Estimated by a model fitted to DFT

Crystal, Method, Work of separation [J/m²]
Mo2GaC(0001) on a ZrB12(110) substrate, estimated r2SCAN+rVV10, 4.89